Predictions of a model fitted to DFT for real and hypothetical materials (not calculations)

Within ML-RPBE, the (10-14) surface of AlBO3 in R-3c is found to have an adsorption energy of OOH calculated with the RPBE functional of 4.53 eV.
Within an ML model of the study of adsorption in HSE06+D4 (starting from r2SCAN's structures), a (110) slab of WP₂ in I4/mmm is found to have an E_ads(H) from HSE06+D4 of -0.39 eV.
Within ML-r2SCAN meta-GGA, a (130) slab of IrGaSi in Cmce is found to have an OH adsorption energy (r2SCAN) of -1.17 eV.
Within an ML model of the study of adsorption in HSE06 (starting from r2SCAN's structures), a (101̄1) slab of Sc₃S₄ in R3̄ is found to have a Cl adsorption energy (HSE06) of -1.75 eV.